## Ti2Ir2Si in P4/mbm, No. 127
ML-r2SCAN results
estimated band gap with spin-orbit coupling: 0.00 eV

## PdIrPt2 in Cmmm, No. 65
ML-r2SCAN results
estimated band gap with spin-orbit coupling: 0.00 eV

## H2SbO2(AsO4) in Cmcm, No. 63
ML-HSE06 results
estimated band gap with spin-orbit coupling: 4.28 eV

## VRhMg in F-43m, No. 216
ML-HSE06 results
estimated band gap with spin-orbit coupling: 0.42 eV

## Co3Cu2Ag4Sb6 in Cmcm, No. 63
ML-HSE06 results
estimated band gap with spin-orbit coupling: 0.00 eV

## Hf9BePt2RhO9 in Immm, No. 71
ML-r2SCAN results
estimated band gap with spin-orbit coupling: 0.00 eV

## RhTaO4 in P-1, No. 2
ML-HSE06 results
estimated band gap with spin-orbit coupling: 2.53 eV

## NiHgPtO4 in Imma, No. 74
ML-HSE06 results
estimated band gap with spin-orbit coupling: 1.64 eV

## Mg3AuPt2B3 in P-62m, No. 189
ML-r2SCAN results
estimated band gap with spin-orbit coupling: 0.00 eV

## K2Li7Pu8Pa7O45 in P1, No. 1
ML-r2SCAN results
estimated band gap with spin-orbit coupling: 0.42 eV

## Y4PtZn3 in Pmmm, No. 47
ML-r2SCAN results
estimated band gap with spin-orbit coupling: 0.00 eV

## Rb2TiGeO5 in P4/nmm
ML-HSE06 results
estimated band gap with spin-orbit coupling: 5.36 eV

## RbNa2SbSe4 in I-42m, No. 121
ML-r²SCAN+rVV10 results
estimated band gap with spin-orbit coupling: 1.76 eV

## Cu2CdSiSe2S2 in C2, No. 5
ML-r2SCAN results
estimated band gap with spin-orbit coupling: 1.05 eV

## Cs2NaYbBr6 in Fm-3m
ML-r²SCAN+rVV10 results
estimated band gap with spin-orbit coupling: 0.32 eV

## Sr2LaV3O11 in P21/c
ML-HSE06 results
estimated band gap with spin-orbit coupling: 5.01 eV